Surrogate-model predictions for real and hypothetical materials (not first-principles results):

ML-r²SCAN run on Li3Mg2NbO6 [Fddd], (012) surface finished: IP = 5.77 eV
ML-HSE run on Li3Te3P4NO19 [No. 1] finished: predicted VBM–CBM gap = 4.12 eV
ML-r²SCAN run on SrCu(TeO3)2 [C2/c] (remark: without LO-TO splitting) finished: ω_max(Γ) = 793 cm^-1
ML-r²SCAN run on amorphous Ti64La21Te15 oxide (remark: a learned potential made the glass) finished: static dielectric constant = 26.8